Surrogate-model predictions

| Formula | Symmetry | System | Functional | Remark | Result |
|---|---|---|---|---|---|
| SiC | F-43m | interstitial calcium diffusion, 3C, charge state +2 | surrogate r2SCAN meta-GGA | - | migration barrier 2.03 eV |
| AlN | - | gallium incorporated on the aluminum sublattice adjacent to lithium at an interstitial site | estimated HSE06 hybrid DFT | shallow levels aren't counted | trap level E_t − E_v (+1/-1) 5.27 eV |
| monoclinic HfO2 | - | indium incorporated on the hafnium sublattice adjacent to nitrogen at an interstitial site | ML-estimated HSE06 hybrid DFT | - | binding energy (neutral pair from neutral constituents, energy cost of separating the pair) 2.53 eV |
| cubic diamond (C) | - | titanium at a substitutional site adjacent to a carbon interstitial | ML-HSE06 hybrid DFT | - | binding energy (Ti_{C}[0] + C_{i}[+1] → (Ti_{C}–C_{i})[+1], energy cost of separating the pair) 2.61 eV |
| ordered Hf0.5Zr0.5O2 | Pc | germanium incorporated on the hafnium sublattice adjacent to lanthanum incorporated on the zirconium sublattice, atomically ordered alloy | ML-HSE06 hybrid DFT | - | binding energy (Ge_{Hf}[-2] + La_{Zr}[-1] → (Ge_{Hf}–La_{Zr})[-3], energy cost of separating the pair) -0.02 eV |
| Si | - | iron at an interstitial site adjacent to nickel at an interstitial site | surrogate HSE06 hybrid DFT | shallow levels aren't counted | trap level E_t − E_v (+1/0) 0.74 eV |
| rutile (TiO2) | - | nitrogen at an interstitial site adjacent to sodium at an interstitial site | surrogate HSE06 hybrid DFT | - | binding energy (N_{i}[0] + Na_{i}[+1] → (N_{i}–Na_{i})[+1], energy cost of separating the pair) 0.12 eV |
| Ge | - | aluminum at a substitutional site adjacent to zinc at a substitutional site | ML-estimated HSE06 hybrid DFT | shallow levels aren't counted | trap level E_t − E_v (-1/-2) 0.28 eV |
| alpha-quartz SiO2 | P3221 | magnesium incorporated on the silicon sublattice adjacent to iron at an interstitial site | ML-HSE06 hybrid DFT | - | binding energy (Mg_{Si}[-2] + Fe_{i}[+1] → (Mg_{Si}–Fe_{i})[-1], energy cost of separating the pair) 3.06 eV |
| HfSiO4 | I41/amd | tin incorporated on the hafnium sublattice adjacent to nitrogen at an interstitial site | ML-HSE06 hybrid DFT | shallow levels aren't counted | trap level E_t − E_v (-1/-2) 4.77 eV |
| cassiterite (SnO2) | - | cobalt at an interstitial site adjacent to manganese at an interstitial site | surrogate HSE06 hybrid DFT | shallow levels aren't counted | trap level E_t − E_v (+5/+4) 0.58 eV |
| GaN | - | hafnium incorporated on the gallium sublattice adjacent to magnesium incorporated on the gallium sublattice | ML-predicted HSE06 hybrid DFT | - | binding energy (neutral pair from neutral constituents, energy cost of separating the pair) 3.61 eV |
| MgO | - | magnesium-vacancy-assisted migration of magnesium-site germanium, charge state -2 | ML-predicted HSE06 hybrid DFT | - | migration barrier 2.29 eV |
| GaSb | - | niobium incorporated on the gallium sublattice adjacent to tungsten incorporated on the gallium sublattice | ML-HSE06 hybrid DFT | shallow levels aren't counted | acceptor ionization energy (0/-1) 0.71 eV |
| molybdenite (MoS2) | P63/mmc | chlorine incorporated on the sulfur sublattice adjacent to copper at an interstitial site | ML-predicted HSE06 hybrid DFT | - | binding energy (Fermi level in the middle of the gap, energy cost of separating the pair) -0.1 eV |